ML-r²SCAN predicts that amorphous Hf–Si–Al–O–N (33.5 at.% Hf, 3.5 at.% Si, 1.5 at.% Al, 32 at.% O and 29.5 at.% N) (remark: a learned potential made the glass) has a static k value of 22.5.
ML-r²SCAN predicts that amorphous Si–B–P–O (29 at.% Si, 3.4 at.% B, 1.3 at.% P and 66.3 at.% O) (remark: a learned potential made the glass) has a static k value of 3.74.
ML-r²SCAN gives amorphous Nb–Ba–O–N (25.3 at.% Nb, 10.3 at.% Ba, 46.4 at.% O and 18 at.% N) (remark: a learned potential made the glass) a static k value of 20.7.
ML-r²SCAN gives amorphous Hf–Zr–Nb–O (22.6 at.% Hf, 6.5 at.% Zr, 3.6 at.% Nb and 67.3 at.% O) (remark: a learned potential made the glass) a static k value of 20.8.
ML-r²SCAN gives amorphous Y43Sr33Ca24 oxynitride with 47% N (remark: a learned potential made the glass) a static k value of 18.0.
ML-r²SCAN gives amorphous Si–Al–P–O (25.7 at.% Si, 5.4 at.% Al, 2.7 at.% P and 66.2 at.% O) (remark: a learned potential made the glass) a static k value of 4.10.
ML-r²SCAN gives amorphous In–Sn–Hf–W–O (20.2 at.% In, 7.6 at.% Sn, 6.5 at.% Hf, 1.8 at.% W and 63.9 at.% O) (remark: a learned potential made the glass) a static k value of 16.8.
ML-r²SCAN gives amorphous Sn–In–Zn–O (24.9 at.% Sn, 7.8 at.% In, 2.8 at.% Zn and 64.4 at.% O) (remark: a learned potential made the glass) a static k value of 15.0.
ML-r²SCAN predicts that amorphous Hf38La33Zr29 oxide (remark: a learned potential made the glass) has a static k value of 22.6.
ML-r²SCAN gives amorphous Al–Hf–Ti–O (24.3 at.% Al, 11.2 at.% Hf, 1.9 at.% Ti and 62.6 at.% O) (remark: a learned potential made the glass) a static k value of 12.5.
ML-r²SCAN predicts that amorphous Si70Ta30 oxide (remark: a learned potential made the glass) has a static k value of 6.41.
ML-r²SCAN gives amorphous Hf–Zr–O–N (18.6 at.% Hf, 17.9 at.% Zr, 44.4 at.% O and 19 at.% N) (remark: a learned potential made the glass) a static k value of 25.4.